Estimated by a model fitted to DFT

Cu3Au(100)/NiTiO3(0001) interface / ML-estimated r²SCAN+rVV10 (remark: this method failed a lab check: work of separation) / work of separation 1.54 J/m^2